The numbers that follow are not calculations or measurements: all are machine-learned estimates of what the specified method would give. Some random noise has been added.

We consider the C–Re complex (CN–ReGa) in wurtzite GaN (P63mc), for which the ML-HSE06 binding energy of the complex for neutral pair from neutral constituents (energy cost of separating the pair) is 2.20 eV.
Estimated binding energy (positive if they attract) (between neutral defects) for the complex formed by La-site Fe and La-site W in rhombohedral perovskite LaAlO$_{3}$ (ML-HSE06): 1.4 eV.
Estimated binding energy (positive if they attract) (between neutral defects) for S on O's site next to interstitial Cu in α-Al2O3 (R-3c) (ML-HSE06): 0.2 eV.
The ML-HSE06 value of the binding energy (positive if they attract) (between neutral defects) for Cr on Ga's site next to interstitial Pd in zinc-blende GaAs (F-43m) is about 0.7 eV.
For a Fe-for-Zr substitution paired with vanadium at an interstitial site in monoclinic ZrO2 (P21/c), we find the ML-HSE06 binding energy of the complex (energy cost of separating the pair) for neutral pair from neutral constituents to be 6.50 eV.
The association energy (isolated defects minus complex) for neutral pair from neutral constituents for a Sn dopant on a Ga site adjacent to the Al interstitial in GaP, according to ML-HSE06, is 0.43 eV.
For the binding energy of the complex for neutral pair from neutral constituents (isolated defects minus complex) of a Co atom occupying a Zn lattice site next to a P atom occupying a Se lattice site in zinc selenide (ZnSe), ML-HSE06 yields about 2.35 eV.
Question: For the complex formed by platinum in an interstitial position and selenium-site hydrogen (Pt_i–H_Se) in zinc-blende ZnSe, what is the E_bind (neutral pair from neutral constituents, energy cost of separating the pair) in ML-HSE06? Answer: 3.1 eV.
The table lists the ML-HSE06 binding energy of the complex (positive = bound) for neutral pair from neutral constituents for a nearest-neighbor Cl_As–Hf_Ga pair in cubic gallium arsenide as 0.18 eV.
